# Neural-network predictions for materials that may not exist (not calculations)

When tetragonal zinc tetraphosphide (ZnP4) in P41212 is calculated with ML-G0W0 with spin-orbit coupling, the predicted band gap is 1.4 eV.
When AlGeTaO6 in P42nm is calculated with ML-DD-r2SCANH with spin-orbit coupling, the predicted band gap is 4.9 eV.
When monoclinic Ni2SiTe4 in P21/m is calculated with ML-QSGW, the predicted band gap is 0.8 eV.
When monoclinic HgCs4S3 in Cc is calculated with ML-GW (G0W0@HSE06), the predicted band gap is 4.0 eV.
When rhombohedral W2Os2Y4GdO18 in R3m is calculated with ML-HSE06 hybrid DFT, the predicted band gap is 1.4 eV.
We ran ML-HSE06 hybrid DFT on triclinic ZrFe2Ag2O5 in P1 and found that its predicted band gap is 0.9 eV.
When monoclinic BiI2F in C2/m is calculated with ML-HSE06 hybrid DFT, the predicted band gap is 2.7 eV.
We ran ML-HSE06 hybrid DFT on Sr8Ta5Nb15O36 in P-1 and found that its predicted band gap is 1.0 eV.
We ran ML-HSE06 hybrid DFT on hexagonal SnLaClF6 in P63/mmc and found that its predicted band gap is 5.7 eV.
When monoclinic Y2Ba2K4S6IBr in Pm is calculated with ML-HSE06 hybrid DFT, the predicted band gap is 3.3 eV.
When LiGa2VN4 in Pmn21 is calculated with ML-HSE06 hybrid DFT, the predicted band gap is 3.3 eV.
We ran ML-HSE06 hybrid DFT on BaCaGaSbO6 in R3 and found that its predicted band gap is 3.4 eV.
When C14H19NO in P21 is calculated with ML-HSE06 hybrid DFT, the predicted band gap is 5.0 eV.
When monoclinic C2H16B9N in P21 is calculated with ML-HSE06 hybrid DFT, the predicted band gap is 5.4 eV.
We ran ML-HSE06 hybrid DFT on rhombohedral IrNa6O6 in R-3 and found that its predicted band gap is 2.2 eV.
We ran ML-HSE06 hybrid DFT on SrSO4 in Pnma and found that its predicted band gap is 8.2 eV.
When tetragonal Zn2BeMgSe4 in I-42m is calculated with ML-G0W0 with spin-orbit coupling, the predicted band gap is 3.6 eV.
When aluminate sodalite WAl6Sr4O16 in I-43m is calculated with ML-DD-RSH-CAM with spin-orbit coupling, the predicted band gap is 7.9 eV.
We ran ML-HSE06 hybrid DFT on Cu3Rh3NpS8 in R-3m and found that its predicted band gap is 1.0 eV.
When orthorhombic Sn2CrSrF8 in Pmmm is calculated with ML-HSE06 hybrid DFT, the predicted band gap is 3.3 eV.
When orthorhombic Ag5TeS6 in Pcca is calculated with ML-HSE06 hybrid DFT, the predicted band gap is 0.0 eV.
When hexagonal LaGeAsO6 in P-6c2 is calculated with ML-HSE06 hybrid DFT, the predicted band gap is 5.7 eV.
When Sr2CdUO6 in P21/c is calculated with ML-HSE06 hybrid DFT, the predicted band gap is 3.8 eV.
When orthorhombic Be8Ba16Se3S21 in Pnma is calculated with ML-HSE06 hybrid DFT, the predicted band gap is 3.1 eV.
When orthorhombic ThAsN3 in Pnma is calculated with ML-HSE06 hybrid DFT, the predicted band gap is 2.9 eV.
When monoclinic La3O4Cl in C2/m is calculated with ML-HSE06 hybrid DFT, the predicted band gap is 5.1 eV.
We ran ML-HSE06 hybrid DFT on Y4MnZn3Te4Se2 in Cmm2 and found that its predicted band gap is 0.4 eV.
We ran ML-HSE06 hybrid DFT on monoclinic ThAg2Rb2S4 in C2/m and found that its predicted band gap is 2.5 eV.
When hexagonal BeP7B55As7 in P-62m is calculated with ML-HSE06 hybrid DFT, the predicted band gap is 1.7 eV.
We ran ML-HSE06 hybrid DFT on hexagonal gadolinium iridate (Gd2Ir2O7) in P6/mmm and found that its predicted band gap is 0.0 eV.
When monoclinic Ga3ScO6 in P2/m is calculated with ML-HSE06 hybrid DFT, the predicted band gap is 4.5 eV.
We ran ML-HSE06 hybrid DFT on La2AsH3 in P-1 and found that its predicted band gap is 1.4 eV.